PtGe2(110)/PbSe(100)
functional: ML-r²SCAN+rVV10 with HSE06 band edges
remark: this method failed a lab check
electron Schottky barrier: -0.16 eV